Estimated by a model fitted to DFT

ZrGe(110) deposited on Cu3NbSe4(110) was studied in ML-r2SCAN+rVV10 (remark: this method failed a lab check: work of separation), where its work of separation equals 1.74 J/m². Pm-3m ScAl3(100) on R-3m CaCN2(01-12) was studied in ML-r2SCAN+rVV10 (remark: this method failed a lab check: work of separation), where its work of separation equals 0.6 J/m². Within ML-r2SCAN+rVV10, cubic HfO2(111) deposited on Ba2TiO4(010) is found to have a work of separation of 1 J/m². YAg(111) deposited on SrMg2As2(10-11) was studied in ML-r2SCAN+rVV10 (remark: this method failed a lab check: work of separation), where its work of separation equals 1.33 J/m². Within ML-r2SCAN+rVV10, TmIn3(110) deposited on HfSe2(0001) (remark: this method failed a lab check: work of separation) is found to have a work of separation of 0.9 J/m². ZrTe2(0001) deposited on TiO2(110) [P4_2/mnm] was studied in ML-r2SCAN+rVV10 (remark: this method failed a lab check: work of separation), where its work of separation equals 0.22 J/m². P63/mmc Ti2AlN(0001) on P4/mmm TiAlN2(001) [rock salt (100)] was studied in ML-r2SCAN+rVV10, where its work of separation equals 3.2 J/m². Within ML-r2SCAN+rVV10, tetragonal ZrO2(100) deposited on Sr3SiO(100) is found to have a work of separation of 1.07 J/m². Within ML-r2SCAN+rVV10, Cd(0001) deposited on TiSi2(111) [Fddd] is found to have a work of separation of 1 J/m². Within ML-r2SCAN+rVV10, P63/mmc Tc(10-10) on Cmcm Hf3AlN(021) is found to have a work of separation of 4.74 J/m². Nb3Sn(111) deposited on ScCl3(0001) was studied in ML-r2SCAN+rVV10 (remark: this method failed a lab check: work of separation), where its work of separation equals 0.48 J/m². Within ML-r2SCAN+rVV10, Ga2AsP(100) [zincblende (110)] deposited on Ga2Se3(010) is found to have a work of separation of 1.38 J/m². Y5Si3(10-10) deposited on ZrN(100) was studied in ML-r2SCAN+rVV10, where its work of separation equals 1.79 J/m². Within ML-r2SCAN+rVV10, Ca3Ti2O7(110) deposited on K3P(10-10) is found to have a work of separation of 0.89 J/m². Within ML-r2SCAN+rVV10, Ti3Al(0001) deposited on Be(0001) is found to have a work of separation of 3.79 J/m². Ti4O5(100) deposited on CoGa(110) was studied in ML-r2SCAN+rVV10, where its work of separation equals 2.7 J/m². Within ML-r2SCAN+rVV10, TaB2(10-12) deposited on Ir2P(100) is found to have a work of separation of 5.53 J/m². Within ML-r2SCAN+rVV10, W(110) on Ni2B(112) (CuAl2 structure) (remark: this method has passed no lab check, and failed one on pairs that react) is found to have a work of separation of 5.1 J/m². Cu(100) deposited on Ta4N5(001) was studied in ML-r2SCAN+rVV10, where its work of separation equals 2.06 J/m². Within ML-r2SCAN+rVV10, Sc5Si3(0001) deposited on Nb(100) is found to have a work of separation of 3.12 J/m². MgI2(01-11) deposited on MgCN2(01-12) was studied in ML-r2SCAN+rVV10, where its work of separation equals 0.33 J/m². HoHg(111) deposited on Ta2GaC(0001) was studied in ML-r2SCAN+rVV10, where its work of separation equals 3.31 J/m². Within ML-r2SCAN+rVV10, Ca3SnO(110) deposited on CdTe(110) is found to have a work of separation of 1.42 J/m². Within ML-r2SCAN+rVV10, GaP(111)B deposited on HgF2(111) is found to have a work of separation of 2.18 J/m². TaB(001) deposited on RbTmS2(10-14) was studied in ML-r2SCAN+rVV10 (remark: this method failed a lab check: work of separation), where its work of separation equals 1.37 J/m². Fm-3m Co(111) on Pm-3m CuAu3(100) was studied in ML-r2SCAN+rVV10, where its work of separation equals 3.44 J/m². Within ML-r2SCAN+rVV10, hexagonal Co(10-11) deposited on RbLaSe2(10-14) (remark: this method failed a lab check: work of separation) is found to have a work of separation of 1.28 J/m². Within ML-r2SCAN+rVV10, MnIr(110) deposited on CdSnP2(110) (remark: this method failed a lab check: work of separation) is found to have a work of separation of 2.61 J/m². Within ML-r2SCAN+rVV10, Cr3C2(101) deposited on SrS(100) (remark: this method failed a lab check: work of separation) is found to have a work of separation of 1.67 J/m². Ni3Sn4(001) deposited on α-W(100) was studied in ML-r2SCAN+rVV10, where its work of separation equals 3.56 J/m². Within ML-r2SCAN+rVV10, NbTe4(100) deposited on AgGaTe2(101) (remark: this method failed a lab check: work of separation) is found to have a work of separation of 0.33 J/m². Within ML-r2SCAN+rVV10, KSmS2(10-14) deposited on AlSb(110) is found to have a work of separation of 0.54 J/m².